Estimated by a model fitted to DFT

Q: What does ML-estimated r2SCAN+rVV10 give for the Bi(0001)/MoSe2(0001) interface (remark: this method failed a lab check: work of separation)?
A: The work of separation is 0.36 J/m².

Task: estimate the ML-estimated r2SCAN+rVV10 result for Imm2 Cu2GeTe3(010) on P42/nmc HfO2(100) (remark: this method failed a lab check: work of separation).
Answer: work of separation 0.45 J/m²

Q: What does ML-estimated r2SCAN+rVV10 give for the AuSn(0001)/PrB6(111) interface?
A: The work of separation is 1.43 J/m².

Task: estimate the ML-estimated r2SCAN+rVV10 result for Fm-3m Cu(110) on Fm-3m PaAs(100).
Answer: work of separation 2.21 J/m²

Q: What does ML-estimated r2SCAN+rVV10 give for I4/mmm Mn3Ga(001) on Fm-3m KH(110) (remark: this method failed a lab check: work of separation)?
A: The work of separation is 0.85 J/m².

Q: What does ML-estimated r2SCAN+rVV10 give for P43212 ZnP2(001) on R-3m Bi2Te2Se(0001)?
A: The work of separation is 0.33 J/m².

Task: estimate the ML-estimated r2SCAN+rVV10 result for I4/m Nb4N5(001) on P43212 ZnP2(001) (remark: this method failed a lab check: work of separation).
Answer: work of separation 1.12 J/m²

Q: What does ML-estimated r2SCAN+rVV10 give for the CdP2(010)/BeS(110) interface?
A: The work of separation is 0.39 J/m².

Q: What does ML-estimated r2SCAN+rVV10 give for the Mo2C(101)/Mg(0001) interface?
A: The work of separation is 2.76 J/m².

Task: estimate the ML-estimated r2SCAN+rVV10 result for a Ba(110)/corundum-structured In2O3(01−12) stack (remark: this method failed a lab check: a work of adhesion's change between two substrates).
Answer: work of separation 2.56 J/m²

Q: What does ML-estimated r2SCAN+rVV10 give for a Li(110)/N-terminated Ti3AlN(111) stack (remark: this method has passed no lab check, and failed one on pairs that react)?
A: The work of separation is 2.08 J/m².

Task: estimate the ML-estimated r2SCAN+rVV10 result for the MoGe2(001)/In(110) interface.
Answer: work of separation 2.34 J/m²